Estimated by a model fitted to DFT

{"formula": "Pm-3m VIr3(111) on Fm-3m Ca(111)", "xc": "surrogate r²SCAN+rVV10", "interfacial work of separation [J m-2]": 2.96}
{"formula": "cubic ScPd3 (110)/cubic FeRh (100)", "xc": "surrogate r²SCAN+rVV10", "interfacial work of separation [J m-2]": 3.71}
{"formula": "cubic YMg (110)/monoclinic Ni3Sn4 (001)", "xc": "surrogate r²SCAN+rVV10", "interfacial work of separation [J m-2]": 2.45}
{"formula": "P6/mmm AlB2(10-11) on P4/nmm TaMoN(001)", "xc": "surrogate r²SCAN+rVV10", "interfacial work of separation [J m-2]": 1.49}
{"formula": "F-43m CdS(110) on Fm-3m MgO(100)", "xc": "surrogate r²SCAN+rVV10", "interfacial work of separation [J m-2]": 0.43}
{"formula": "I41/amd Sn(110) on Pm-3m YAg(110)", "xc": "surrogate r²SCAN+rVV10", "interfacial work of separation [J m-2]": 2.07}
{"formula": "cubic Rh (100)/trigonal Ta2C (0001)", "xc": "surrogate r²SCAN+rVV10", "interfacial work of separation [J m-2]": 6.81}
{"formula": "orthorhombic VB (010)/orthorhombic BaI2 (100)", "xc": "surrogate r²SCAN+rVV10", "remark": "this method failed a lab check: work of separation", "interfacial work of separation [J m-2]": 0.88}